All results below come from a machine-learned surrogate that estimates what the named method would give; none is a calculation or measurement. Some random noise has been added.

The ML-r2SCAN dopant segregation energy (positive if the dopant prefers the semiconductor interior to every interface site) for S occupying one Ge site at the interface between NbSi2 and Ge(110) (remark: an idealized interface) is about -2.4 eV.
Here the defect binding energy (pair and separate parts all uncharged, positive means bound) for tetragonal SrTiO3 with a single C atom replacing Ti sitting right next to the W-on-Ti substitution is given by ML-HSE06 as 0.67 eV.
Here the dopant segregation energy (positive if the dopant prefers the semiconductor interior to every interface site) for an extra N atom between lattice sites placed at the Zr5Ge3-on-Si(110) interface (remark: an idealized interface) is given by ML-r2SCAN as about -1.72 eV.
In ML-HSE06, the pair binding strength (energy by which the neutral pair lies below its separate neutral constituents) associated with Si on the Ga sublattice immediately neighbouring Mn substituting for Ga in zinc-blende GaP is 0.2 eV.
When the first-neighbour pair formed by one Si atom in place of a host Ge atom and Bi substituting for Ge in germanium (remark: all defects neutral) is treated with ML-HSE06, the pairwise binding energy is about 0.3 eV.
This section concerns the F interstitial at the interface of Pt3In on Si(110) (remark: an idealized interface), whose dopant segregation energy (best interface site relative to the semiconductor interior, negative if the interface is preferred) in ML-r2SCAN is -1.16 eV.
ML-HSE06 binding energy (energy released when two neutral defects form a neutral pair) for silicon with an extra Cl atom between lattice sites sitting right next to substitutional Mn on the Si site: about 0.5 eV.
System: SiGe (F-43m) containing B at a site normally held by Ge and interstitial Hf as nearest neighbours (remark: all defects neutral); functional: ML-HSE06; defect-defect binding energy: 1.19 eV.
Going by ML-HSE06, the stepwise interstitial binding energy for an interstitial Al atom added to the vacancy-centred P3V cluster in Ge (remark: all defects neutral) should be about 4.9 eV.
When a film of W(110) on Co-ended CoSi(111) (FeSi structure) with Cl impurities at 3.0e14 cm⁻² at the interface (remark: not checked against measurements) is treated with ML-r2SCAN, the relaxed interfacial work of separation is about 1.6 J/m2.
